Machine-learning estimates, not calculations

ML-estimated HSE06 predicts that the S_O-Ni_i pair in α-Al2O3 has a complex binding energy for total charge -1 of 0.62 eV. ML-estimated HSE06 predicts that Y on Hf's site next to a vacancy of Hf in polar orthorhombic HfO2 has a binding energy (positive if they attract) (Y_Hf(-1) + v_Hf(-4) → Y_Hf–v_Hf(-5)) of -0.44 eV. estimated HSE06 gives a complex of a Cu atom at an interstitial site and a Cu_i interstitial in bixbyite In2O3 in Ia-3 a binding energy (attraction positive) for Cu_i(+2) + Cu_i(+2) → Cu_i–Cu_i(+4) of -1.09 eV. ML-HSE06 gives a complex of K substituting for Ga and Sn in place of one Ga atom in zinc-blende GaAs a binding energy (positive if they attract) (K_Ga(-2) + Sn_Ga(+1) → K_Ga–Sn_Ga(-1)) of 0.51 eV.